Estimates, from a fitted model

ML-estimated energy gap [eV]
Zn₀.₅₂Mg₀.₄₈Ga₂O₄ | 4.7
Tl₀.₀₁AlCu₀.₉₉Te₂ | 2.1
TlPPdS₄ | 1.9
K₂Mg₀.₀₆Zn₀.₉₄Se₂ | 3.2
CsK₂As₃SiHg | 1.3
Al₀.₉₇Ga₀.₀₃As | 2.2
Be₀.₄₉Zn₀.₅₁O | 5.2
P2S | 2.2
P2S3 | 3.1
V₀.₉₇I₀.₀₃RuS₂O₈ | 2.0
Sc₆MgBa₂O₁₂ | 5.3
Pb₀.₉₄Ti₀.₀₆O₂ | 1.8
MnBr₁.₆Cl₀.₄ | 4.9
P4/mbm Cs₃GeF₆.₆₅Cl₀.₃₅ | 6.7
InO₆KPb₂ | 2.1
Ba₀.₉₈Ca₀.₀₂O | 4.2
Cd₀.₈₅Ni₀.₁₅S | 2.0
BaBiBSe0.05S3.95 | 2.2
ZnCa₂TeO₆ | 4.3
Cs4Zr3Se15 | 1.8
PdNF | 1.7
Ca₀.₁Ce₁₄.₉B₈N₂₅ | 3.5
Tm2(WO4)3 | 3.9
Ba1.3Sr0.7RuO4 | 0.54
Pnna SnAsSe | 0.8
P21/c KSbSe6 | 1.6
CCl₂Ti | 1.4
Sc₀.₈AgBi₀.₂P₂Se₆ | 1.5
Be₁.₉Ru₀.₁C | 1.8
Sn₀.₉₉Tm₀.₀₂Al₀.₀₂S₀.₉₄Se₀.₀₆ | 1.1
Sb₂Te₂.₈₅Br₀.₁₅ | 0.37
F4̄3m ZnAgAs | 0.46